Surrogate-model predictions

Compound, Functional, Remark, Work of separation [J/m²]
cubic copper tantalum selenide (110) with a tetragonal lanthanum oxyfluoride (100) overlayer, ML-estimated r2SCAN+rVV10, -, 0.9
P6/mmm HfB2(0001) on Immm Rb2PtS2(011), ML-estimated r2SCAN+rVV10, this method failed a lab check: work of separation, 1.5
Pnma TiSi(110) on Cc Cu2SiS3(010), ML-estimated r2SCAN+rVV10, this method failed a lab check: work of separation, 1.4
cubic boron arsenide (100) with a tetragonal Ti₅Si₄(101) overlayer, ML-estimated r2SCAN+rVV10, this method failed a lab check: work of separation, 2.9
cubic Mo₃Ge(100) with a hexagonal magnesium(10-11) overlayer, ML-estimated r2SCAN+rVV10, -, 2.5
hexagonal cobalt(0001) with an orthorhombic nickel monosilicide (111) overlayer, ML-estimated r2SCAN+rVV10, -, 4.3
rhombohedral KNdS₂(0001) with an orthorhombic Ba₂ZnBi₂(011) overlayer, ML-estimated r2SCAN+rVV10, -, 0.4
tetragonal NbIr(100) with an orthorhombic cobalt digermanide (201) overlayer, ML-estimated r2SCAN+rVV10, -, 4
orthorhombic beryllium aluminate (010) with a cubic zirconium nitride (100) overlayer, ML-estimated r2SCAN+rVV10, this method failed a lab check: work of separation, 1.6
Cmcm CaAg(001) on Pnma LaInO3(110), ML-estimated r2SCAN+rVV10, this method failed a lab check: work of separation, 1.8
cubic MgCu₂(100) with a cubic TbMg(110) overlayer, ML-estimated r2SCAN+rVV10, -, 2.4
trigonal calcium magnesium nitride (0001) with a trigonal palladium ditelluride (0001) overlayer, ML-estimated r2SCAN+rVV10, this method failed a lab check: work of separation, 0.8